These calculated values have been blurred a little, so none is exact.

For the SnS₂/Mo₀.₇₅W₀.₂₅S₂ vdW heterojunction, approximate r2SCAN+rVV10 with HSE06 band edges gives the electron barrier from the lower sheet into the upper as -0.5 eV.
Result for a nearest-neighbor Sc_Hf–v_O pair in ferroelectric orthorhombic HfO₂, approximate r2SCAN level, metastable transition level above valence band (-2/-3): 4.27 eV.
The approximate HSE06 metastable transition level below conduction band (+4/+3) for C on O's site next to a vacancy of O in monoclinic ZrO2 (P21/c) is about 3.21 eV.
Estimated transition level above valence band (-1/-2) for a nearest-neighbor N_O–N_O pair in B4 OZn (approximate r2SCAN): 1.4 eV.
We consider Te in place of As at the interface of Al0.25Ga0.75As on GaAs(001) (1.56×10¹⁴ per cm²), for which the approximate HSE06 segregation energy (from the interior of GaAs) is about 0.01 eV.
We consider Nb on W's site next to a vacancy of W in 2H-WSe2 (P63/mmc), for which the approximate HSE06 transition level below conduction band (-1/-2) is about 0.8 eV.
If you need the energy relative to the main interface site (as an interstitial, in the interior of In0.5Ga0.5P) for an interstitial hydrogen atom at the interface of In₀.₅Al₀.₅P grown on (001)-oriented In₀.₅Ga₀.₅P (at a coverage of 1.55 × 10¹⁴ atoms cm⁻²), approximate HSE06 gives -0.1 eV.
Density functional theory with approximate r2SCAN puts the binding energy (positive if they attract) (P_C(+1) + S_C(+1) → P_C–S_C(+2)) for a nearest-neighbor P_C–S_C pair in 4H-CSi at -0.55 eV.
If you need the transition level above valence band (0/-1) for La on Hf's site next to Mg on Hf's site in HfZrO4 (Pc, an ordered alloy), approximate HSE06 gives 1.6 eV.
Question: For the Ge/amorphous Ti₀.₅₀Ge₀.₅₀ interface (sample 1) with Se in place of Ge at site 3 of layer 2 (neighboring atoms: 1 Ti and 4 Ge), what is the segregation energy from the bulk in approximate HSE06 with spin–orbit coupling? Answer: -1.76 eV.
The short answer is that the approximate HSE06 energy relative to the main interface site (in place of Ga, in the second atomic layer of In0.5Ga0.5As) for an interfacial Cd impurity occupying the Al, Ga or In site in the In₀.₅Al₀.₅As-on-In₀.₅Ga₀.₅As(001) heterostructure (at a coverage of 1.44 × 10¹⁴ atoms cm⁻²) is about 0.0 eV.
We report the approximate PBE0 transition level above valence band (+5/+3) for a nearest-neighbor N_O–Sn_In pair in cubic In₂O₃ (remark: N_O–Sn_In(+5) has rearranged away from the named sites; the host may rearrange around N_O–Sn_In(+5); N_O–Sn_In(+5) may not be converged; the host may rearrange around N_O–Sn_In(+3)) as about 0.93 eV.
At the approximate r2SCAN+rVV10 with HSE06 band edges level, the electron barrier from the lower sheet into the upper for the BN/TiNBr vdW heterojunction is 4.0 eV.
For reference, the approximate r2SCAN binding energy (positive if they attract) (Cl_O(-1) + La_Al(0) → Cl_O–La_Al(-1)) for a nearest-neighbor Cl_O–La_Al pair in sapphire (Al₂O₃) (remark: Cl_O–La_Al(-1) has rearranged away from the named sites; the host may rearrange around Cl_O–La_Al(-1); the host may rearrange around Cl_O(-1)) is about 0.81 eV.
For the binding energy (positive if they attract) (Fermi level at mid-gap) of N on O's site next to Sc on Hf's site in monoclinic HfO2 (P21/c), approximate HSE06 yields -0.43 eV.
With exchange and correlation described by approximate r2SCAN, the transition level above valence band (+2/+1) for a nearest-neighbor Mn_Ga–Gaᵢ pair in hexagonal GaN (remark: Mn_Ga–Ga_i(+2) has rearranged away from the named sites; Mn_Ga–Ga_i(+1) has rearranged away from the named sites) is about 1.84 eV.
